Rough figures, taken from calculations and perturbed at random.

We consider In_Al or In_Ga at the Al₀.₅Ga₀.₅As/GaAs(001) interface (1.56×10¹⁴ per cm²), for which the approximate DFT (r2SCAN) shift of the VBO and CBO (Al₀.₅Ga₀.₅As − GaAs) is -0.03 eV.
In approximate DFT (r2SCAN), the band offset shift (Si₀.₅Ge₀.₅ − Si) associated with Sn replacing Ge or Si at the interface between Si₀.₅Ge₀.₅ and the Si(110) substrate (0.6×10¹⁴ per cm²) (remark: the alloy is an ordered stand-in) is about -0.02 eV.
With approximate DFT (r2SCAN), the band offset shift (GaAs − Ge) for the GaAs/Ge(001) heterojunction with Sn replacing an interfacial Ge atom (0.78×10¹⁴ per cm²) is about -0.01 eV.
As for Fe_Al or Fe_Ga at the Al₀.₅Ga₀.₅As/GaAs(001) interface (1.56×10¹⁴ per cm²), the shift of the VBO and CBO (Al₀.₅Ga₀.₅As − GaAs) with approximate DFT (r2SCAN) comes out at 0.03 eV.
For Al_Ga or Al_In at the In₀.₂₅Ga₀.₇₅N/GaN(0001) interface (2.85×10¹⁴ per cm²), the approximate hybrid DFT (HSE06) shift of the VBO and CBO (In₀.₂₅Ga₀.₇₅N − GaN) is about 0.05 eV.
For the band offset shift (GaAs − Ge) of the GaAs/Ge(001) heterojunction with Sn replacing an interfacial Ge atom (1.55×10¹⁴ per cm²), approximate DFT (r2SCAN) yields about -0.01 eV.
